Approximate values from a learned model (not simulated directly):

At the ML-r2SCAN+U+rVV10 shifted to the HSE06 gap level, strontium dioxide (P6₃mc, No. 186) shows a direct absorption onset at α = 10 μm⁻¹ of 6.23 eV.
At the ML-r2SCAN+U shifted to the HSE06 gap level, orthorhombic perovskite neodymium indium oxide shows a direct absorption onset at α = 10 μm⁻¹ of 5.33 eV.
According to ML-r2SCAN shifted to the HSE06 gap, Y₄N₂O₂S (C2/m, No. 12) has a direct absorption onset at α = 10 μm⁻¹ of 3.95 eV.
According to ML-r2SCAN shifted to the HSE06 gap, K₃CO₂ (P4₂/mnm, No. 136) has a direct absorption onset at α = 10 μm⁻¹ of 2.92 eV.
At the ML-r2SCAN+rVV10 shifted to the HSE06 gap level, C₁₀H₂₀O₆ (P2₁, No. 4) shows a direct absorption onset at α = 10 μm⁻¹ of 8.35 eV.
According to ML-r2SCAN shifted to the HSE06 gap, NdLa3(BO3)4 (C2) has a direct absorption onset at α = 10 μm⁻¹ of 7.10 eV.
At the ML-r2SCAN+U shifted to the HSE06 gap level, BaMnIrO₆ (P1̄, No. 2) shows a direct absorption onset at α = 10 μm⁻¹ of 2.12 eV.
According to ML-r2SCAN+rVV10 shifted to the HSE06 gap, Ba₂Ca₂SbAsO (I4mm, No. 107) has a direct absorption onset at α = 10 μm⁻¹ of 2.47 eV.
According to ML-r2SCAN+U shifted to the HSE06 gap, Rb₂LiGaF₆ (Immm, No. 71) has a direct absorption onset at α = 10 μm⁻¹ of 9.52 eV.
At the ML-r2SCAN shifted to the HSE06 gap level, In₄Y₆O₁₅ (R3, No. 146) shows a direct absorption onset at α = 10 μm⁻¹ of 5.11 eV.
At the ML-r2SCAN+rVV10 shifted to the HSE06 gap level, Cs₄TlCl₅ (Immm, No. 71) shows a direct absorption onset at α = 10 μm⁻¹ of 5.16 eV.
At the ML-r2SCAN+rVV10 shifted to the HSE06 gap level, C₁₃H₁₆Mo₂O₄ (P1̄, No. 2) shows a direct absorption onset at α = 10 μm⁻¹ of 3.18 eV.
According to ML-r2SCAN+U shifted to the HSE06 gap, RaV₂(AsO₄)₂F₂ (P1̄, No. 2) has a direct absorption onset at α = 10 μm⁻¹ of 4.51 eV.
According to ML-r2SCAN shifted to the HSE06 gap, Lu₂BiRuO₈ (Cmmm, No. 65) has a direct absorption onset at α = 10 μm⁻¹ of 2.18 eV.
According to ML-r2SCAN shifted to the HSE06 gap, ZnTi(LaSe₃)₂ (P2₁/c, No. 14) has a direct absorption onset at α = 10 μm⁻¹ of 1.75 eV.
At the ML-r2SCAN+rVV10 shifted to the HSE06 gap level, C₁₆Na₂₄Cl₆O₁₀ (P1̄, No. 2) shows a direct absorption onset at α = 10 μm⁻¹ of 2.71 eV.